Crystal	Theory	Remark	Schottky barrier height for electrons [eV]
tetragonal Ta2B (001) contact to trigonal BaMg2As2 (10-11)	ML-r2SCAN+rVV10 with HSE06 band edges	this method failed a lab check	0.1